In3 Mg9 Ni6 Sc4 Sn2 in #111 was studied in ML-DFT (r2SCAN), where its incompressibility equals 76 GPa.

Within ML-DFT (r2SCAN), Ga3 Ni2 Y1 in #191 is found to have an incompressibility of 127 GPa.

SrCuIn5 in Cmmm was studied in ML-DFT (r2SCAN), where its incompressibility equals 47.8 GPa.

C1 Mn2 Si2 Y2 in #12 was studied in ML-DFT (r2SCAN), where its incompressibility equals 101 GPa.

Within ML-DFT (r2SCAN), K1 Pt1 Sb2 in #63 is found to have an incompressibility of 51.8 GPa.

Within ML-DFT (r2SCAN), TiMn2HfC2 in Pmm2 is found to have an incompressibility of 166 GPa.

Within ML-DFT (r2SCAN), Co2 Ru1 Sn3 in #164 is found to have an incompressibility of 140 GPa.

Within ML-DFT (r2SCAN), Ba2 In2 Pt1 in #12 is found to have an incompressibility of 32.8 GPa.